Surrogate-model predictions for known or invented materials (not simulated directly).

With an ML model of a learned potential, we obtain for non-crystalline Se59S28Si8Ge5 a mass per unit volume of 3.23 g cm⁻³.
Calculations on non-crystalline Se52Si18Ga15Sb15 with an ML model of a learned potential yield a mass per unit volume of 4.26 g cm⁻³.
With an ML model of a learned potential, we obtain for non-crystalline Si0.53Ta0.38Ca0.09O1.21N0.59 a mass per unit volume of 4.87 g cm⁻³.
Calculations on amorphous Si70Al22Y8 oxide with an ML model of a learned potential yield a mass per unit volume of 2.50 g cm⁻³.
With an ML model of a learned potential, we obtain for amorphous Se49Y37In14 oxynitride with 20% N a mass per unit volume of 4.65 g cm⁻³.
With an ML model of a learned potential, we obtain for amorphous Ge34Ga14S36Se16 a mass per unit volume of 3.94 g cm⁻³.
With an ML model of a learned potential, we obtain for non-crystalline Si0.79Ta0.17Al0.04O1.16N0.6 a mass per unit volume of 3.60 g cm⁻³.
With an ML model of a learned potential, we obtain for non-crystalline Te74Ga26 a mass per unit volume of 5.36 g cm⁻³.
Calculations on non-crystalline Y2O3-MgO-SiO2 (molar ratio 42.9:50:7.1) with an ML model of a learned potential yield a mass per unit volume of 4.40 g cm⁻³.
Calculations on non-crystalline Y2O3-SiO2-TiO2 (molar ratio 32.5:60.9:6.6) with an ML model of a learned potential yield a mass per unit volume of 3.86 g cm⁻³.
With an ML model of a learned potential, we obtain for non-crystalline Ge56S40Si4 a mass per unit volume of 3.70 g cm⁻³.
Calculations on non-crystalline S56Ga23Sb21 with an ML model of a learned potential yield a mass per unit volume of 3.90 g cm⁻³.
With an ML model of a learned potential, we obtain for non-crystalline SiO2-Y2O3-La2O3 (molar ratio 66.7:18.7:14.7) a mass per unit volume of 4.16 g cm⁻³.
With an ML model of a learned potential, we obtain for non-crystalline Ti0.82Ta0.18O1.74N0.24 a mass per unit volume of 5.06 g cm⁻³.
With an ML model of a learned potential, we obtain for non-crystalline Te78As12Sb10 a mass per unit volume of 5.86 g cm⁻³.
Calculations on non-crystalline Ge33Si31S28Se8 with an ML model of a learned potential yield a mass per unit volume of 3.31 g cm⁻³.
Calculations on non-crystalline Se52Te28Sb20 with an ML model of a learned potential yield a mass per unit volume of 5.23 g cm⁻³.
Calculations on non-crystalline Se51Ge36Sb13 with an ML model of a learned potential yield a mass per unit volume of 4.80 g cm⁻³.
Calculations on non-crystalline Al0.55Si0.45O1.01N0.48 with an ML model of a learned potential yield a mass per unit volume of 2.81 g cm⁻³.
With an ML model of a learned potential, we obtain for amorphous Ge10Si11As5Te74 a mass per unit volume of 5.05 g cm⁻³.
With an ML model of a learned potential, we obtain for non-crystalline Ge38Se33Te18Si11 a mass per unit volume of 4.51 g cm⁻³.
With an ML model of a learned potential, we obtain for non-crystalline Te70As16Si8Se6 a mass per unit volume of 5.21 g cm⁻³.
Calculations on amorphous Ge25S75 with an ML model of a learned potential yield a mass per unit volume of 2.27 g cm⁻³.
Calculations on amorphous Al8Sb16Te50Se26 with an ML model of a learned potential yield a mass per unit volume of 5.38 g cm⁻³.